Estimates for ideal, clean interfaces

compound, functional, remark, work of separation [J/m²]
Pm-3m KZnF3(110) on Pnma CaSnO3(100), ML-r²SCAN+rVV10, -, 2.2
fcc Co(100) on top of tetragonal Hf2Si(001), ML-r²SCAN+rVV10, -, 4.3
aragonite-type LaBO3(011) on top of rhombohedral Ba3As2O8(0001), ML-r²SCAN+rVV10, -, 1.2
orthorhombic Zr3AlN(001) on top of orthorhombic YSi(001), ML-r²SCAN+rVV10, -, 2.1
I4/mcm W5Si3(100) on I4/mmm Sr4P2O(001), ML-r²SCAN+rVV10, this method failed a lab check: work of separation, 1.7
Re(0001) deposited on MoO2(100), ML-r²SCAN+rVV10, "this method has passed no lab check, and failed one on pairs that react", 2.1
cubic ZrRu(110) on top of C15 ZrW2(110), ML-r²SCAN+rVV10, -, 4.7
R-3c LaCuO3(01-12) on Pm-3m HoHg(100), ML-r²SCAN+rVV10, -, 6.7
orthorhombic TiSi(110) on top of cubic GaP(100), ML-r²SCAN+rVV10, this method failed a lab check: work of separation, 2
Ag(001) on Si-ended W5Si3(110) (W5Si3 structure), ML-r²SCAN+rVV10, "this method has passed no lab check, and failed one on pairs that react", 2
P63/mcm Zr5Si3(0001) on I4/mcm TlSe(100), ML-r²SCAN+rVV10, this method failed a lab check: work of separation, 2.7
orthorhombic SrSnO3(001) on top of orthorhombic Sb2S3(100), ML-r²SCAN+rVV10, -, 0.6